Calculated results with some random noise added

Within approximate r2SCAN, the interstitial Hf atom with charge +2 in BAs (space group F-43m) (zinc-blende) is found to have a rate-limiting migration barrier (in all three dimensions) of 2.26 eV.

Within approximate r2SCAN, As in interstitial configuration in the +5 charge state in TiO2 (space group I41/amd) (anatase) is found to have a migration energy (in all three dimensions) of 1.53 eV.

The Ge_Ti–V_Ti complex in hcp Ti was studied in approximate r2SCAN, where its activation energy for migration (within the (0 0 1) plane) equals 1.15 eV.

Within approximate HSE06, diffusing Mo interstitials carrying total charge +5 in GeO2 (space group P42/mnm) (rutile, unpaired electrons: 1) (remark: r2SCAN's barrier changed by +0.49 eV from the smaller supercell to the larger, so it may not be converged in the cell's size) is found to have a hopping barrier for long-range diffusion (along [0 1 0]) of 2.61 eV.

Within approximate HSE06, Ca on interstitial sites [+2] in InGaZnO4 (space group P2/m) (ordered crystalline) is found to have a migration enthalpy (along [0 1 0]) of 1.72 eV.

Within approximate HSE06, interstitial Pt atoms in the 0 charge state in SiC (3C) is found to have a migration barrier (in all three dimensions) of 1.91 eV.

P migration by the interstitial mechanism in ZrSiO4 (space group I41/amd) (zircon-type, charge +5) was studied in approximate r2SCAN (remark: r2SCAN's barrier changed by -0.30 eV from the smaller supercell to the larger, so it may not be converged in the cell's size; In r2SCAN a form with the displaced host atom further from the guest, or the host further rearranged, lies up to 0.6 eV below the lowest compact form), where its migration barrier (along [0 0 1]) equals 2.23 eV.

Pd migration by the interstitial mechanism in SnO (space group P4/nmm) (tetragonal, charge 0) was studied in approximate HSE06, where its migration energy (within the (0 0 1) plane) equals 0.73 eV.

The -5 state of Sc substituting Hf and migrating via a Hf vacancy in monoclinic HfO2 was studied in approximate HSE06 (remark: The guest and the vacancy have formal charges of one sign, so they may repel, and be kept together only by the definition), where its migration barrier (along [0 0 1]) equals 2.75 eV.

Mg_Be with a neighbouring V_Be with charge -2 in wurtzite BeO was studied in approximate r2SCAN, where its migration barrier (within the (0 0 1) plane) equals 1.4 eV.

As in interstitial configuration in charge state +1 in BN (hexagonal, unpaired electrons: 2) was studied in approximate r2SCAN, where its migration barrier (within the (0 0 1) plane) equals 0.11 eV.

Within approximate HSE06, Nb substituting Sn and migrating via a Sn vacancy, q = -3 in rutile SnO2 is found to have a hopping barrier for long-range diffusion (along [0 0 1]) of 3.7 eV.

Within approximate r2SCAN, interstitially diffusing Hf [+2] in wurtzite GaN (remark: In r2SCAN a form with the displaced host atom further from the guest, or the host further rearranged, lies up to 0.1 eV below the lowest compact form) is found to have a rate-limiting migration barrier (within the (0 0 1) plane) of 1.93 eV.

Zr_Y–V_Y pair with charge -2 in Y2O3 (space group Ia-3) (bixbyite) was studied in approximate r2SCAN, where its hopping barrier for long-range diffusion (in all three dimensions) equals 3.17 eV.

Interstitially diffusing Mo in charge state +4 in Ga2O3 (β-phase, unpaired electrons: 2) was studied in approximate HSE06 (remark: r2SCAN's barrier changed by +0.31 eV from the smaller supercell to the larger, so it may not be converged in the cell's size; In r2SCAN a form with the displaced host atom further from the guest, or the host further rearranged, lies up to 0.3 eV below the lowest compact form), where its activation energy for migration (along [0 0 1]) equals 1.2 eV.

Within approximate r2SCAN, W hopping via vacancies in Ta (space group Im-3m) (bcc, on Ta's site, paired with a vacancy of Ta) is found to have a migration barrier (in all three dimensions) of 2.16 eV.